Machine-learning estimates, not calculations

Ag2GeS3(110) on top of SnS(100) was studied in ML-r²SCAN+rVV10, where its work of separation (WoS) equals 0.3 J/m².